ML-r2SCAN with hybrid band edges gives a film of Hf0.6Zn0.4O1.8 on GaN (remark: a learned potential made the glass; this method failed a lab check) a conduction-band offset ΔEc (insulator relative to the semiconductor) of 1.40 eV.
ML-HSE06 hybrid DFT gives Zr on Sc's site in BiScTe3 in R3m (remark: further charges may be stable) a transition level ε(0/−1) measured from the VBM of 1.13 eV.
ML-r2SCAN with HSE06 band edges predicts that PtTe2 on Ge(111) (remark: this method failed a lab check) has a φBn of 0.58 eV.
ML-r2SCAN+rVV10 predicts that amorphous Ge33Se49Ti18 (remark: a learned potential made the glass) has a formation energy relative to the pure elements of -0.44 eV per atom.
ML-r2SCAN meta-GGA predicts that Ta5B6 on GaN(000-1) has an interfacial energy of 1.69 J/m².
ML-r2SCAN+U gives rhombohedral NaInO2 in R-3m an E_form of -1.92 eV per atom.
ML-r2SCAN+rVV10 predicts that melt-quenched amorphous aluminum niobium scandium oxide (Al0.83Nb0.1Sc0.07O1.6) (remark: a learned potential made the glass) has a gravimetric density of 3.50 g/cc.
ML-r2SCAN+rVV10 with HSE06 band edges predicts that Si-terminated La2SiO5(010) with a Ga(010) overlayer has a φBn of 2.16 eV.
ML-r2SCAN on a learned potential's paths predicts that Ra migration by the interstitial mechanism in RaCO3 in Pnma (charge: 2, path: the easiest) has an E_mig of 0.43 eV.
ML-r2SCAN+rVV10 predicts that cubic ScPd3(110) surface in Pm-3m has a surface energy σ of 2.10 J/m².
ML-r2SCAN+rVV10 gives Cu(100) on an Au2O3(010) substrate (remark: this method failed a lab check) a work of separation W_sep of 3.25 J/m².
ML-r2SCAN+U gives triclinic CsCuFeH6 in P-1 a predicted E_gap of 1.59 eV.
ML-r2SCAN meta-GGA predicts that Na2Si3O7 in P21/c has a shear modulus of 36.5 GPa.
ML-r2SCAN+D3 predicts that melt-quenched amorphous As-Te-Se-Al (37 at.% Te, 18 at.% Se and 7 at.% Al, balance As) (remark: a learned potential made the glass) has a predicted energy gap excluding band tails of 1.20 eV.
ML-r2SCAN+U gives triclinic Co3P2SF18 in P1 an effective mass of holes of 38 m0.
ML-r2SCAN+U predicts that monoclinic CuAl2O4 in C2/m has a bulk modulus of 179 GPa.
ML-r2SCAN meta-GGA predicts that a-Mo-Ta-Y (39 at.% Ta and 4 at.% Y, balance Mo) (remark: a learned potential made the glass; the modulus is about 15% above a fully relaxed glass's) has an E of 139 GPa.
ML-DFT (PBEsol) gives orthorhombic TiGaGe(151) surface in Cmcm an E_vac − EF of 4.14 eV.
ML-r2SCAN+rVV10 with HSE06 band edges predicts that a CoSi2(110) contact to 1L MoSe2 (remark: this method failed a lab check) has a φBn of 0.68 eV.
ML-r2SCAN with HSE06 band edges gives a lithium vacancy in rhombohedral Li2ScReO6 in R3 (remark: further charges may be stable) a transition level ε(0/−1) measured from the VBM of 1.06 eV.
ML-r2SCAN meta-GGA predicts that cubic Cd3BeTe4 in P-43m has an average LTC at room temperature excluding isotope scattering, from r2SCAN Boltzmann transport calculations of 4.8 W/mK.
ML-r2SCAN meta-GGA predicts that tetragonal EuTa2Se6 in I4/mmm has an E_form of -1.10 eV per atom.
ML-r2SCAN meta-GGA gives amorphous La42Si38Ti20 oxide (remark: a learned potential made the glass) a static dielectric constant of 15.8.
ML-DD-RSH-CAM predicts that niobium at the zirconium position in orthorhombic Lu2ZrO5 in Cmcm (remark: further charges may be stable) has a transition level ε(0/−1) measured from the VBM of 5.96 eV.
ML-r2SCAN meta-GGA predicts that the Ta3Bi/HfSiO4 interface (remark: a learned potential made the glass) has a work per unit area to separate the interface without relaxation of 0.40 J/m².
ML-r2SCAN+rVV10 with HSE06 band edges predicts that a film of ZrTe2(0001) on BaSi2O5(100) (remark: this method failed a lab check) has a φBn of 5.12 eV.
ML-r2SCAN and r2SCAN+rVV10 gives orthorhombic Ca2CdBiSb in Cmc2_1 an εs of 20.8.
ML-r2SCAN+rVV10 gives KCl(110) on a Cu2SiS3(010) substrate (remark: this method failed a lab check) a work of separation W_sep of 0.40 J/m².
ML-HSE06 hybrid DFT predicts that the (10-1) surface of NiRuS4 in P21/c (from the bulk band edges) has an ionisation energy of 5.70 eV.
ML-r2SCAN+rVV10 with HSE06 band edges gives a film of Fe(110) on InGaN2(100) [wurtzite (11-20)] (remark: this method failed a lab check) a φBn of -0.15 eV.
ML-r2SCAN meta-GGA predicts that tetragonal Ru2InGe2(310) surface in P4/mbm has an E_vac − EF of 4.55 eV.
ML-r2SCAN meta-GGA predicts that tetragonal ScMgPd2 in P4/mmm has an ωp of 6.33 eV.